Machine-learning estimates, not calculations

With ML-predicted HSE06, we obtain for a single Cr interstitial as a nearest neighbour of the Ag_C substitutional defect in diamond (remark: shallow levels aren't counted) a -1/-2 charge-state transition energy above the VBM of 4.63 eV.
With surrogate HSE06, we obtain for the Be_Zn-Se_Zn complex in zinc-blende ZnSe in F-43m (remark: shallow levels aren't counted) a ε(0/-2) referenced to the valence band edge of 2.06 eV.
With ML-HSE06, we obtain for the nearest-neighbour configuration of a single W atom replacing Sn and one Zn atom in place of a host Sn atom in alpha-SnO in P4/nmm a neutral-state association energy of 1.32 eV.
Calculations on palladium substituting for silicon beside substitutional bismuth on the silicon sublattice in silicon with estimated HSE06 yield a binding energy with pair and constituents neutral of 0.82 eV.